Surrogate-model predictions

When Fm-3m ThN (100)/Pm-3m ErMg (110) is calculated with ML-estimated r2SCAN+rVV10, the work of interfacial separation is 2 J/m^2.